Estimates from a network trained on simulations for materials that may not exist (not first-principles results)

[ML-r²SCAN+rVV10 with HSE06 band edges] orthorhombic GeSe(001)/tetragonal SnO2(110) interface, coincidence cell 2: valence band offset ΔEv (positive if lower in the substrate) = 3.01 eV
[ML-r²SCAN+rVV10 with HSE06 band edges] monoclinic NdSe2(100)/hexagonal WSe2(0001) interface (remark: 4f levels left out): valence band offset ΔEv (positive if lower in the substrate) = -0.32 eV
[ML-r²SCAN+rVV10 with HSE06 band edges] tetragonal MgAs4(100)/half-Heusler NdPdBi(110) interface (remark: 4f levels left out): valence band offset ΔEv (positive if lower in the substrate) = -0.92 eV
[ML-r²SCAN+rVV10 with HSE06 band edges] orthorhombic Sb2S3(100)/tetragonal CdSnAs2(110) interface: valence band offset ΔEv (positive if lower in the substrate) = -1.01 eV
[ML-r²SCAN+rVV10 with HSE06 band edges] P-6c2 BaTiSi3O9(0001) on Pnma SnSe(100): valence band offset ΔEv (positive if lower in the substrate) = -3.17 eV
[ML-r²SCAN+rVV10 with HSE06 band edges] cubic SrCl2(110)/β-KBiS2(10-14) interface: valence band offset ΔEv (positive if lower in the substrate) = -2.13 eV
[ML-r²SCAN+rVV10 with HSE06 band edges] Fm-3m KF(100) on Pnma YCrO3(110): valence band offset ΔEv (positive if lower in the substrate) = -3.90 eV
[ML-r²SCAN+rVV10 with HSE06 band edges] cubic Cs2TeCl6(110)/cubic LiBr(100) interface: valence band offset ΔEv (positive if lower in the substrate) = -0.21 eV
[ML-r²SCAN+rVV10 with HSE06 band edges] R-3m SrNiF6(10-10) on F-43m GaN(100): valence band offset ΔEv (positive if lower in the substrate) = -2.48 eV
[ML-r²SCAN+rVV10 with HSE06 band edges] cubic Mg2Sn(110)/SiO2(110) [I-42d] interface: valence band offset ΔEv (positive if lower in the substrate) = 5.67 eV
[ML-r²SCAN+rVV10 with HSE06 band edges] orthorhombic Ge2ON2(100)/tetragonal BaTiO3(110) interface: valence band offset ΔEv (positive if lower in the substrate) = 0.00 eV
[ML-r²SCAN+rVV10 with HSE06 band edges] P4/mmm K2PdCl4(001) on P42/nmc ZrO2(001): valence band offset ΔEv (positive if lower in the substrate) = 3.45 eV